Q: What does ML-PBEsol+U, on the structure from r2SCAN+U give for CrHf2Ge2O8 (space group No. 1)?
A: The optical dielectric constant is 4.68.

Q: What does an ML model of the study of a defect (r2SCAN, against HSE06's band edges, with one trapped carrier's self-interaction removed) give for a Na_Ca center in CaAgHgScO4 (space group No. 10) (remark: further charges may be stable)?
A: The formation energy of the defect with the Fermi level at mid-gap, under growth conditions that favour it is -0.06 eV.

Q: What does ML-r2SCAN+rVV10 give for a (10-1) slab of RbAgHfTe3 (space group No. 11)?
A: The VBM depth below vacuum is 2.57 eV.

Q: What does ML-HSE06 with spin–orbit coupling give for Hg0.375Zn0.625S0.3125Se0.6875/InP grown on InP(001) (remark: this method failed a lab check)?
A: The valence band offset ΔE_v (positive if lower in the second layer) is -0.12 eV.

Task: estimate the ML-r2SCAN+rVV10 result for monoclinic TiS3 (10-1) covered by cubic BaTe (100) (remark: this method failed a lab check).
Answer: interfacial work of separation 0.38 J/m^2

Task: estimate the ML-r²SCAN result for Ca3Ir on amorphous HfSiO4 (remark: a learned potential made the glass).
Answer: W_sep (unrelaxed) 2.38 J/m^2

Q: What does ML-r²SCAN give for Ba8PtAs2 (space group No. 12)?
A: The ħω_p is 1.23 eV.

Q: What does ML-HSE give for S vacancy in Y2OS2 (space group P21/c) (remark: further charges may be stable)?
A: The E(0/+) - E_VBM is 2.83 eV.